Surrogate-model predictions

formula & system & theory & complex binding energy for ($\mathrm{Na_{Hf}}$-$\mathrm{Si_{O}}$)′ from $\mathrm{Na_{Hf}}$′′′ + $\mathrm{Si_{O}}^{••}$ (> 0 is attractive) [eV] \\
\hline
m-hafnia & Si-Na pair (SiO–NaHf) & surrogate HSE06 & 2.88 \\